Machine-learning estimates for materials that may not exist (not simulated directly).

Calculations on Zn4Ni12CN (R-3m, no. 166) with ML-r2SCAN yield an ωp of 2.4 eV.

Calculations on amorphous Al55Si25K10Ca10 oxide with ML-r2SCAN+rVV10 (remark: a learned potential made the glass) yield a ρ of 2.7 g/cm^3.

Calculations on C15H15NO3S (P-1) with ML-HSE06 yield an estimated band-gap energy of 4.0 eV.

Calculations on a neutral Cs-site vacancy in C7Cs8O2Se (P21/c, no. 14) (Cs-rich conditions) with ML-r2SCAN+rVV10 yield a formation energy E_f of 1.8 eV.

Calculations on ScZrZnGa (F-43m, no. 216) with ML-PBEsol yield an estimated band-gap energy of 0.0 eV.

With ML-r2SCAN+rVV10, we obtain for F-43m SiGe(110) on Fm-3m SnTe(111) (remark: this method failed a lab check) a work of separation (WoS) of 0.9 J/m^2.

Calculations on an amorphous SiO2–HfO2 dielectric stack incorporating a layer of Ba–Mo–O with cation fractions of 50% Ba and 50% Mo with ML-r2SCAN (remark: a learned potential made the glass; this method failed a lab check; the HfO2 is largely crystalline) yield a gate threshold voltage shift of -0.85 V.

With ML-r2SCAN, we obtain for amorphous Si96Zr4 oxynitride with 59% N (remark: a learned potential made the glass) a static relative permittivity of 7.2.

Calculations on amorphous Si0.57Al0.25Te0.18O1.88 with ML-r2SCAN (remark: a learned potential made the glass) yield a static relative permittivity of 5.9.

Calculations on Tl(0001) on KTaO3(110) with ML-r2SCAN+rVV10 with HSE06 band edges yield an n-type Schottky barrier height of -0.5 eV.

With ML-r2SCAN, we obtain for Sr3ZnIr2O9 (P63/mmc, no. 194) (remark: without LO-TO splitting) an ω_max(Γ) of 765 cm⁻¹.

Calculations on an In2HfGeTe6(100) slab (C2, no. 5) with ML-r2SCAN+rVV10 yield an E_surf of 0.2 J/m^2.

With ML-r2SCAN, we obtain for Mg3ZnIn3Si2 (P-62m, no. 189) a shear modulus of elasticity of 18 GPa.

With ML-RPBE, we obtain for a PtMn(01-12) slab (R-3m, no. 166) an adsorption energy of atomic hydrogen at the GGA-RPBE level of -0.3 eV.

Calculations on Ca3Co3GeNbO12 (Ia-3, no. 206) with ML-HSE06 yield a formation energy per atom of -2.2 eV atom⁻¹.

Calculations on the orthorhombic Ru5Si3(010)/trirutile MgTa2O6(100) interface with ML-r2SCAN+rVV10 with HSE06 band edges (remark: this method failed a lab check) yield an n-type Schottky barrier height of 0.8 eV.

With ML-r2SCAN with HSE06 band edges, we obtain for a Ni-on-Mg antisite defect in MgNiO2 (Imma, no. 74) (remark: further charges may be stable) a trap level Et − Ev (-/0) of 4.0 eV.

With ML-r2SCAN, we obtain for BaOs2Se6 (P-31m, no. 162) a formation energy per atom of -0.6 eV atom⁻¹.

With ML-r2SCAN, we obtain for Ti2Pd9Cu (P4/mmm) a shear modulus of elasticity of 69 GPa.

Calculations on Ni replacing W in Mg3WO6 (R-3, no. 148) with ML-DD-RSH-CAM (remark: further charges may be stable) yield a trap level Et − Ev (-/0) of 2.4 eV.

With an ML model of a learned potential, we obtain for amorphous Sc0.49Ga0.37Sr0.14O1.43 a ρ of 4.1 g/cm^3.

With ML-r2SCAN, we obtain for Ge2TaO6 (R-3, no. 148) an average linear thermal expansion coefficient at 300 K of 5 10⁻⁶/K.

With ML-r2SCAN+rVV10 with HSE06 band edges, we obtain for a rhombohedral YOF(0001)/cubic CsBr(110) junction a band offset VBM(YOF) − VBM(CsBr) of -0.9 eV.

Calculations on Sb24CAs7S48 (Cm, no. 8) with ML-HSE06 yield an estimated band-gap energy of 0.9 eV.

With ML-r2SCAN+rVV10 with HSE06 band edges, we obtain for a zinc-blende AlSb(100)/tetragonal LaCuOSe(101) junction, fit 2 a band offset VBM(AlSb) − VBM(LaCuOSe) of 0.9 eV.

Calculations on Ba3Sr3Zr3S2O10 (P21/c) with ML-r2SCAN yield a r2SCAN high-frequency relative permittivity of 4.4.

With ML-r2SCAN+rVV10, we obtain for cubic Nb3Pt(111) on top of tetragonal NbAs(101) (remark: this method failed a lab check) a work of separation (WoS) of 4.0 J/m^2.

With an ML model of the study of adsorption in HSE06 (starting from r2SCAN's structures), we obtain for a BaY2Al2O7(010) slab (Cm, no. 8) a hydrogen adsorption energy calculated with the HSE06 hybrid functional of 0.3 eV.

Calculations on amorphous Ge0.31Sb0.28Se0.41 with ML-r2SCAN+rVV10 (remark: a learned potential made the glass) yield a formation energy per atom of -0.1 eV atom⁻¹.

Calculations on W31N48 (C2, no. 5) with ML-r2SCAN yield a formation energy per atom of -0.5 eV atom⁻¹.

With ML-r2SCAN, we obtain for Na5Y4Si4O16F (I-4, no. 82) a shear modulus of elasticity of 56 GPa.

Calculations on amorphous Si47La38Y15 oxynitride with 6% N with an ML model of a learned potential yield a ρ of 4.6 g/cm^3.